Estimates, from a fitted model

# ML-estimated band gap E_g [electron-volts]; ML-estimated melting point T_m [K]; ML-estimated formation energy [eV/at.]; ML-estimated Debye temperature Θ_D [K]; ML-estimated compression modulus [GPa]
K2LiYCl6: 7.01 911 -2.43 236 21
Ba3Na2Te4: 2.69 1400 -1.68 162 25
Cd0.52Zn0.48Se: 2.07 1461 -0.78 218 57
Mg0.69Zn0.31O: 5.48 2239 -2.70 730 160
MgTa2S4: 1.06 1844 -1.35 346 100
Ni0.4Pd0.6S2: 0.41 1033 -0.34 307 55
NaTl(TiCl3)2: 1.77 828 -1.76 187 21
CsPrZnO3: 4.13 1566 -2.54 287 74
CaBe3GeN4: 3.69 1832 -1.03 765 150
SrSc2Te4: 1.02 1589 -1.56 211 45
CsCa2Nb2.99Ru0.01O10 (Pna21, No. 33): 3.57 1685 -3.01 408 90
Yb0.8Rh0.2Cl3: 2.77 803 -2.08 171 20
SbP0.97N0.03O5: 4.45 1308 -1.98 474 90
R-3m Sr2SO: 4.15 2271 -2.75 326 68
Sr0.84Ba0.16ZrO3: 5.39 2745 -3.68 539 150
Rb6H7Pd3C10: 3.20 783 -0.06 196 19
CsErSe3Hg: 2.47 1286 -1.39 151 29
Zn2BaSe3: 2.71 1445 -1.36 231 45
In4Re3SnSe3S10: 1.33 1147 -0.57 202 35
La2MgCrO9: 2.21 1500 -2.70 371 90
NaCeSb0.2P1.8Se6: 1.80 1073 -0.93 187 30
Ca0.75Mg0.25ZnSi2O6: 6.74 1541 -3.00 587 110
Mn2AlGa4Ag2Sb7: 0.59 861 -0.16 224 54
YNi0.85Co0.15O3: 0.75 1714 -2.55 503 180